Properties predicted by machine learning for real and hypothetical materials (not simulated directly).

Calculations on the 6H-SiC(000-1)–PtSn2 interface with ML-DFT-r2SCAN yield an interface energy of 1.45 J/m².

With ML-r2SCAN+rVV10 with HSE06 band edges, we obtain for HfRu(110)/magnesium bromide (0001) (remark: this method failed a lab check) an electron barrier of 1.01 eV.

Calculations on amorphous Ge29Si4Se67 with ML-r2SCAN+rVV10 (remark: a learned potential made the glass) yield a density of 4.02 g/cm³.

Calculations on ZnSc6P2S3 in C2/m with ML-DFT-r2SCAN yield a formation energy of -1.68 eV per atom.

Calculations on a neutral vacancy on the Zn sublattice (VZn) in PuZnN2 in P3m1 (Zn-rich chemical potentials) with ML-DFT-r2SCAN yield a formation energy of 2.29 eV.

With ML-DFT-r2SCAN, we obtain for GaBa3S4F in Fmm2 a predicted band gap of 3.35 eV.

Calculations on a-TiO2–La2O3–Sc2O3–SiO2 (43.1 mol% TiO2, 16.3 mol% La2O3, 14.4 mol% Sc2O3, 26.1 mol% SiO2) with ML-r2SCAN with HSE06's shift (remark: a learned potential made the glass; this method failed a lab check) yield a predicted Tauc gap of 4.55 eV.

Calculations on MgIn6Cu5Sn2 in Fm-3m with ML-DFT-r2SCAN yield a plasma frequency of 5.88 eV.

With ML-DFT-HSE06, we obtain for a (101) slab of GaMgF5 in Immm (from the bulk band edges) an ionization energy of 11.04 eV.

With ML-HSE06+SOC, we obtain for a GaSb0.625As0.375/zinc telluride heterostructure, strained to ZnTe (001) (remark: this method failed a lab check) an electron barrier from the first layer into the second of 0.97 eV.

Calculations on a-Zr47Ni5Si48 (at.%) with ML-DFT-r2SCAN (remark: a learned potential made the glass) yield a density of 5.56 g/cm³.

With ML-r2SCAN+rVV10, we obtain for C13H12F3IN2 in P-1 a predicted band gap of 3.33 eV.

Calculations on the beryllium oxide (11−20)/Pt3Sn(111) interface with ML-r2SCAN+rVV10 with HSE06 band edges yield an electron barrier of 5.54 eV.

Calculations on the (10-12) surface of Sc5Si3 in P63/mcm with ML-DFT-r2SCAN yield a work function of 3.69 eV.

Calculations on RuZr5Ba24O36 in P-3 (at T = 300 K) with ML-r2SCAN+U yield an isotopically pure lattice thermal conductivity of 1.36 W/(m K).

Calculations on the YLF(101)/antimony(0001) interface with ML-r2SCAN+rVV10 with HSE06 band edges yield an electron barrier of 4.47 eV.

With ML-r2SCAN+rVV10, we obtain for ReBr2NF2 in I4 a formation energy of -1.06 eV per atom.

With ML-r2SCAN and r2SCAN+rVV10, we obtain for BeLiAs in P-6m2 an electronic permittivity of 8.6.

Calculations on Tc diffusion via vacancies in TcNaK2O4 in I-4 (ion charge: 2, path: the easiest) with ML-HSE06 on a learned potential's paths yield a migration barrier of 1.85 eV.

With ML-r2SCAN+rVV10, we obtain for V2WTe2Se4 in P3m1 a formation energy of -0.58 eV per atom.

With ML-DFT-r2SCAN, we obtain for TaZrMgLiO6 in R3 a bulk modulus of 140 GPa.

Calculations on Ca8AuAs5 in I-4 with ML-r2SCAN+rVV10 yield a bulk modulus of 48.0 GPa.

With ML-DFT-HSE06, we obtain for Ba-site Tb (TbBa) in Sn2Ba5N6 in P2_12_12_1 (remark: further charges may be stable; 4f levels left out) a transition level above valence band (+1/0) of 2.00 eV.

Calculations on ordered CaAl0.25In0.75AgTe2.25S0.75 in P-1 with ML-r2SCAN+rVV10 yield a bulk modulus of 37.9 GPa.